Estimates for ideal, clean interfaces

Q: What does ML-estimated r2SCAN+rVV10 give for hexagonal YCo5 (10-10) on top of rhombohedral CaPdF6 (01-12) (remark: this method failed a lab check: work of separation)?
A: The interfacial work of separation is 5.3 J m⁻².